* Sn<sub>2</sub>Nb<sub>5</sub>Ge(110) slab (#140): ML-DFT-r2SCAN tensile surface stress averaged over directions 3.04 N/m
* Cmcm YGe<sub>3</sub>(010) on I4/mmm Y<sub>2</sub>BiO<sub>2</sub>(001): ML-r²SCAN+rVV10 shortest distance across 2.91 Å
* BiZrLa (#189): ML-DFT-r2SCAN resistivity times mean free path along best axis 23.8 ×10⁻¹⁶ Ω m²
* Cu3P2Se8 (P-3m1): ML-r²SCAN+rVV10 spin polarisation at Fermi level 13 %